ML-DFT (r2SCAN) gives intermetallic Sc<sub>2</sub>Cu<sub>4</sub>Au<sub>5</sub> in Fmmm an estimated band gap of 0.00 eV.
ML-r2SCAN+rVV10 gives CrSnTe2S2 in P21/m an estimated band gap of 0.00 eV.
an ML model of a dielectric-dependent hybrid with spin–orbit coupling predicts that BaTiO3/Ba0.5Pb0.5TiO3 on Sr0.5Pb0.5SnO3(001) (remark: this method failed a lab check) has a valence band step from the second layer to the first layer of -0.43 eV.
ML-DFT (r2SCAN) gives Be<sub>2</sub>K<sub>4</sub>Na<sub>5</sub>O<sub>9</sub>P in P3 an electron band mass of 0.53 m_e.